crystal; space group; case; theory; energy to exchange two nearby atoms [eV]
ScFeAl; Pnma; iron–aluminum anti-site defect pair, charge: 0; ML-DFT-r2SCAN; 0.75